- Mg$_5$NbAsO$_{10}$ in #4, calculated at 300 K: ML-r2SCAN+U lattice thermal conductivity κ$_{pure}$ of isotopically pure material 6.4 W/mK
- Zn2FeRh3O8 in R-3m, at 300 K: ML-r2SCAN+U lattice thermal conductivity κ$_{pure}$ of isotopically pure material 35 W/mK
- Na2ZnB6O11 in C2/c, at 300 K: ML-r2SCAN lattice thermal conductivity κ$_{pure}$ of isotopically pure material 1.48 W/mK
- RaGeO3 in P-1, temperature: 300: ML-r2SCAN average lattice thermal conductivity κ$_L$ at 300 K without isotope scattering (Boltzmann transport equation, r2SCAN) 0.97 W/mK
- ordered In$_{0.4}$Al$_{0.6}$As in #119, temperature: 300: ML-r2SCAN average lattice thermal conductivity κ$_L$ at 300 K without isotope scattering (Boltzmann transport equation, r2SCAN) 21.0 W/mK
- NaZn$_2$InTe$_4$ in #121, temperature: 300: ML-r2SCAN+rVV10 average lattice thermal conductivity κ$_L$ at 300 K without isotope scattering (Boltzmann transport equation, r2SCAN) 2.01 W/mK
- HfSnBr$_6$ in #163, calculated at 300 K: ML-r2SCAN+rVV10 lattice thermal conductivity κ$_{pure}$ of isotopically pure material 0.52 W/mK
- PbPuV2O8 in C2/m, at 300 K: ML-r2SCAN lattice thermal conductivity κ$_{pure}$ of isotopically pure material 1.67 W/mK
- Fe(BF4)3 in P63/m, at 300 K: ML-r2SCAN+U lattice thermal conductivity κ$_{pure}$ of isotopically pure material 1.32 W/mK
- Ca$_4$SiP$_4$ in #14, calculated at 300 K: ML-r2SCAN lattice thermal conductivity κ$_{pure}$ of isotopically pure material 3.01 W/mK
- Al$_2$GaAs$_3$ in #65: ML-r2SCAN+rVV10 average lattice thermal conductivity κ$_L$ at 300 K without isotope scattering (Boltzmann transport equation, r2SCAN) 30.2 W/mK
- TaNb$_7$Ag$_{24}$Po$_{32}$ in #5, temperature: 300: ML-r2SCAN average lattice thermal conductivity κ$_L$ at 300 K without isotope scattering (Boltzmann transport equation, r2SCAN) 0.42 W/mK
- Zr$_3$Pb$_3$C$_2$O$_{13}$ in #72, calculated at 300 K: ML-r2SCAN lattice thermal conductivity κ$_{pure}$ of isotopically pure material 1.17 W/mK
- Mg2(HPO3)F2 in Pnma, at 300 K: ML-r2SCAN+U lattice thermal conductivity κ$_{pure}$ of isotopically pure material 7.1 W/mK
- LaCuS2 in P21/c, at 300 K: ML-r2SCAN lattice thermal conductivity κ$_{pure}$ of isotopically pure material 1.37 W/mK
- CuAlH$_6$ in #148, calculated at 300 K: ML-r2SCAN lattice thermal conductivity κ$_{pure}$ of isotopically pure material 8.4 W/mK
- SnSrTe$_2$ in #6, calculated at 300 K: ML-r2SCAN+rVV10 lattice thermal conductivity κ$_{pure}$ of isotopically pure material 2.28 W/mK
- Sr3InAs3 in Pnma: ML-r2SCAN+rVV10 average lattice thermal conductivity κ$_L$ at 300 K without isotope scattering (Boltzmann transport equation, r2SCAN) 1.62 W/mK
- Si$_{11}$As$_7$ in #10, calculated at 300 K: ML-r2SCAN lattice thermal conductivity κ$_{pure}$ of isotopically pure material 24.4 W/mK
- Dy$_2$Ge$_2$O$_7$ pyrochlore: ML-r2SCAN average lattice thermal conductivity κ$_L$ at 300 K without isotope scattering (Boltzmann transport equation, r2SCAN) 6.1 W/mK
- NaCaScGeO$_5$ in #67, calculated at 300 K: ML-r2SCAN lattice thermal conductivity κ$_{pure}$ of isotopically pure material 3.9 W/mK
- Sr3Si2As6O16 in P-1, at 300 K: ML-r2SCAN lattice thermal conductivity κ$_{pure}$ of isotopically pure material 1.38 W/mK
- Ba3AlS4Br in Pnma, at 300 K: ML-r2SCAN+rVV10 lattice thermal conductivity κ$_{pure}$ of isotopically pure material 0.81 W/mK
- NiSe$_2$O$_4$ in #14: ML-r2SCAN average lattice thermal conductivity κ$_L$ at 300 K without isotope scattering (Boltzmann transport equation, r2SCAN) 4.1 W/mK
- AgAlSiS$_4$ in #31, calculated at 300 K: ML-r2SCAN lattice thermal conductivity κ$_{pure}$ of isotopically pure material 1.72 W/mK
- Li$_5$La$_2$InBi$_6$Te$_{15}$ in #164, calculated at 300 K: ML-r2SCAN+rVV10 lattice thermal conductivity κ$_{pure}$ of isotopically pure material 0.85 W/mK
- Ra$_2$AlAmO$_5$ in #4, calculated at 300 K: ML-r2SCAN lattice thermal conductivity κ$_{pure}$ of isotopically pure material 1.13 W/mK
- NaYCdTe$_5$O$_{13}$ in #14, calculated at 300 K: ML-r2SCAN lattice thermal conductivity κ$_{pure}$ of isotopically pure material 1.16 W/mK
- CsLiSO$_4$ in #62, calculated at 300 K: ML-r2SCAN lattice thermal conductivity κ$_{pure}$ of isotopically pure material 0.81 W/mK
- BaRhLuN$_6$ in #149, calculated at 300 K: ML-r2SCAN lattice thermal conductivity κ$_{pure}$ of isotopically pure material 3.21 W/mK
- Ga$_{26}$VN$_{27}$ in #225, calculated at 300 K: ML-r2SCAN lattice thermal conductivity κ$_{pure}$ of isotopically pure material 8.7 W/mK
- ZnO$_2$ in #144, calculated at 300 K: ML-r2SCAN+U lattice thermal conductivity κ$_{pure}$ of isotopically pure material 6.7 W/mK